{"compound": "Ca9Mg6AlZn2", "space_group": "Pmc21", "method": "ML-r²SCAN", "plasma energy [eV]": 3.07}
{"compound": "Ca3ZnCo16S8", "space_group": "P42/mnm", "method": "ML-r²SCAN", "plasma energy [eV]": 1.73}